Surrogate-model predictions

{"formula": "o-HfO2", "sg": "Pca2_1", "case": "complex of vanadium in an interstitial position and tantalum substituting for hafnium", "xc": "surrogate hybrid DFT (HSE06)", "remark": "shallow levels aren't counted", "transition level above valence band (-3/-4) [eV]": 5.38}
{"formula": "bixbyite In2O3", "sg": "Ia-3", "case": "Na_i–In_i complex", "xc": "ML-predicted hybrid DFT (HSE06)", "binding energy (positive if they attract) (In_i(+1) + Na_i(+1) → In_i–Na_i(+2)) [eV]": -0.2}
{"formula": "4H-CSi", "case": "As_i diffusion, q = -1", "xc": "estimated DFT (r2SCAN)", "migration barrier [eV]": 1.9}
{"formula": "sapphire (Al2O3)", "case": "Na_i–P_Al complex", "xc": "ML-estimated hybrid DFT (HSE06)", "binding energy (positive if they attract) (P_Al(+2) + Na_i(+1) → P_Al–Na_i(+3)) [eV]": -0.65}
{"formula": "tetragonal O2Zr", "case": "Na_i diffusion, q = +1", "xc": "ML-estimated DFT (r2SCAN)", "migration barrier [eV]": 1.51}
{"formula": "AlN", "case": "H_i–Na_Al complex", "xc": "ML-estimated hybrid DFT (HSE06)", "remark": "shallow levels aren't counted", "transition level above valence band (+1/0) [eV]": 0.68}
{"formula": "Si", "case": "silicon-vacancy-assisted migration of silicon-site palladium, q = 0", "xc": "surrogate hybrid DFT (HSE06)", "migration barrier [eV]": 1.31}